{"formula": "MoSi2 on AlN(10-10)", "xc": "ML-r²SCAN with HSE06 band edges", "remark": "this method failed a lab check", "ΦBn [eV]": 2.31}